Please note that all values here are machine-learned estimates of the indicated method's results, not actual calculations or measurements. Some random noise has been added.

Within the estimated r2SCAN meta-GGA approximation, the work of adhesion (energy per area to part the interface into relaxed surfaces, leaving the impurity where the energy is lower) for the Re(0001)/rock salt-type NbN(001) stack with 0.33 ML of O between the layers (remark: not checked against measurements) takes the value 1.3 J/m².
We consider an interface holding 1.2e15 atoms/cm² of C between Mo(110) and ZrO2(001) (tetragonal zirconia type) (remark: this method failed a lab check: a work of adhesion's change between two substrates), for which the estimated r²SCAN+rVV10 relaxed adhesion energy (work per area to split the interface, minimized over which surface keeps the impurity) is 0.51 J/m².
Estimated relaxed film-substrate work of separation for bixbyite-type Y2O3(110) covered first with Ti at 11.4 atoms per nm² and then with Ni(111) (remark: this method failed a lab check: a work of adhesion's change between two substrates) (estimated r²SCAN+rVV10): 2.5 J/m².
The estimated r2SCAN meta-GGA number for the relaxed separation work of ζ-Fe2N-type V2C(110) coated with TiN(001), with a sheet density of 4.6e14 Ti atoms per cm² at the boundary (remark: not checked against measurements) is 2.2 J/m².
For the film-substrate work of separation (including relaxation, with the impurity remaining on the surface where it is more stable) for Au(111) on baryte-type BaSO4(100) with an amount of B equivalent to 0.33 ML between them (remark: not checked against measurements), the estimated r2SCAN meta-GGA value is 0.6 J/m².
System: Sr(111) on ζ-Fe2N-type V2C(111) with O impurities at 1.2e15 cm⁻² between them (remark: this method has passed no lab check, and failed one on pairs that react); functional: estimated r²SCAN+rVV10; separation energy per unit area (after relaxation, impurity kept on the side that minimizes the energy): about 2.17 J/m².
Entry for Pd(001) on rutile-type RuO2(101) with 9.6 atoms/nm² of S trapped beneath the film (remark: not checked against measurements): estimated r2SCAN meta-GGA relaxed work of separation (impurity left on the energetically preferred surface) = 0.4 J/m².
Applied to Cu(001) on aluminium diboride-type ScB2(10-11) with 11.9 atoms/nm² of H where the two meet (remark: not checked against measurements), estimated r2SCAN meta-GGA gives the relaxed separation energy per unit area as 1.2 J/m².
Within estimated r2SCAN meta-GGA, the film-substrate work of separation (including relaxation, with the impurity remaining on the surface where it is more stable) for Rh(001)/rutile-type IrO2(100) with N at a dose of 7.1e14 cm^-2 between film and substrate (remark: not checked against measurements) comes to about 1.6 J/m².
